Estimates for ideal, clean interfaces

| Compound | Theory | Remark | Work of separation [J/m²] |
|---|---|---|---|
| hexagonal Ti3AlC2(0001)/orthorhombic Ge2ON2(010) stack | ML-predicted r²SCAN+rVV10 | this method failed a lab check: work of separation | 4.88 |